Output of a DFT surrogate for materials that may not exist (not simulated directly)

We ran ML-r2SCAN on NiCr4In3 (space group Im-3m) and found that its estimated band gap Eg is 0.00 eV.
We ran ML-r2SCAN on V2SbSi (space group Cmcm) and found that its estimated band gap Eg is 0.00 eV.
We ran ML-r2SCAN on Zr2TiN4 (space group P-62c, hexagonal) and found that its estimated band gap Eg is 0.11 eV.
When tetragonal TaAs(001)/rock-salt MgO(100) is calculated with ML-r²SCAN+rVV10 (remark: this method failed a lab check), the separation work is 1.20 J/m2.